Machine-learning estimates, not calculations

crystal & method & remark & W_sep [J/m²] \\
\hline
ScGe2 (021)/MgPd (111) junction & surrogate r2SCAN+rVV10 & - & 2.89 \\
NdPt2 (100)/ScAl3 (100) junction & surrogate r2SCAN+rVV10 & - & 3.23 \\
rhombohedral Ga2O3 (01-12)/SrCu2O2 (100) junction & surrogate r2SCAN+rVV10 & - & 1.81 \\
ThRh3 (110)/MgV2O6 (001) junction & surrogate r2SCAN+rVV10 & this method failed a lab check: work of separation & 1.83 \\
body-centered cubic W (110)/Cd (10-11) junction & surrogate r2SCAN+rVV10 & - & 2.79 \\
PtIn2 (110)/TiB2 (0001) junction & surrogate r2SCAN+rVV10 & - & 3.6 \\
Ca (001)/LaInO3 (100) interface & surrogate r2SCAN+rVV10 & this method failed a lab check: a work of adhesion's change between two substrates & 2.14 \\
K2PtCl6 (110)/Sr2Nb2O7 (010) junction & surrogate r2SCAN+rVV10 & - & 0.25 \\
CuAu (101)/Th (111) junction & surrogate r2SCAN+rVV10 & - & 3.02 \\
P212121 BaSiO3(001) on I4/mcm TlInTe2(211) & surrogate r2SCAN+rVV10 & - & 0.41 \\
orthorhombic CsPbBr3 (010)/AlInP2 (112) [zincblende (110)] junction & surrogate r2SCAN+rVV10 & - & 0.62 \\
NiS (11-20)/InGaP2 (100) [zincblende (110)] junction & surrogate r2SCAN+rVV10 & this method failed a lab check: work of separation & 0.88 \\
Au (111)/PbF4 (001) junction & surrogate r2SCAN+rVV10 & this method failed a lab check: work of separation & 0.81 \\
TaB (010)/LuPd (110) junction & surrogate r2SCAN+rVV10 & - & 3.69 \\
La (001)/Ta3N5 (110) interface & surrogate r2SCAN+rVV10 & this method failed its lab check & 2.14 \\
IrGe (011)/ZrTe (10-11) junction & surrogate r2SCAN+rVV10 & - & 2.8 \\